non-crystalline arsenic-tellurium-selenium (4 at.% As, 7 at.% Te and 89 at.% Se) by ML-r2SCAN+rVV10 (remark: a learned potential made the glass) => modulus of elasticity 12.3 GPa
non-crystalline Zn-In-Si-O (cation ratio Zn:In:Si = 54:30:16) by ML-r2SCAN+rVV10 (remark: a learned potential made the glass) => modulus of elasticity 93 GPa
non-crystalline Zr25.1Al14.1O39.5N21.3 by ML-r2SCAN+rVV10 (remark: a learned potential made the glass) => modulus of elasticity 153 GPa
non-crystalline Si-Ca-B-Mg-O (cation ratio Si:Ca:B:Mg = 62:16:12:10) by ML-r2SCAN+rVV10 (remark: a learned potential made the glass) => modulus of elasticity 65 GPa
amorphous Sb26Te35Se39 by ML-r2SCAN+rVV10 (remark: a learned potential made the glass) => modulus of elasticity 19.8 GPa
amorphous tungsten-copper (65 at.% W and 35 at.% Cu) by ML-r²SCAN (remark: a learned potential made the glass; the modulus is about 15% above a fully relaxed glass's) => modulus of elasticity 179 GPa
amorphous aluminum-copper (62 at.% Al and 38 at.% Cu) by ML-r²SCAN (remark: a learned potential made the glass; the modulus is about 15% above a fully relaxed glass's) => modulus of elasticity 107 GPa
amorphous Si63Hf37 oxynitride with 28% N by ML-r2SCAN+rVV10 (remark: a learned potential made the glass) => modulus of elasticity 121 GPa
amorphous Ta87Hf13 oxide by ML-r2SCAN+rVV10 (remark: a learned potential made the glass) => modulus of elasticity 97 GPa
non-crystalline Te-Al-La-O (cation ratio Te:Al:La = 45:43:12) by ML-r2SCAN+rVV10 (remark: a learned potential made the glass) => modulus of elasticity 69 GPa
non-crystalline Ge/Nb-doped Bi2O3 (8 cation % Ge and 4 cation % Nb) by ML-r2SCAN+rVV10 (remark: a learned potential made the glass) => modulus of elasticity 43.7 GPa
non-crystalline platinum-hydrogen (94 at.% Pt and 6 at.% H, mass density 3.464 g cm⁻³) by ML-r2SCAN+rVV10 (remark: a learned potential made the glass) => modulus of elasticity 280 GPa
amorphous Ta52B26Ti22 oxide by ML-r2SCAN+rVV10 (remark: a learned potential made the glass) => modulus of elasticity 84 GPa
amorphous Ge10W65Pb25 by ML-r2SCAN+rVV10 (remark: a learned potential made the glass) => modulus of elasticity 92 GPa
amorphous Hf61Bi20Si19 oxide by ML-r2SCAN+rVV10 (remark: a learned potential made the glass) => modulus of elasticity 103 GPa
non-crystalline boron-carbon-nitrogen (13 at.% B, 64 at.% C and 23 at.% N, mass density 3.011 g cm⁻³) by ML-r2SCAN+rVV10 (remark: a learned potential made the glass) => modulus of elasticity 574 GPa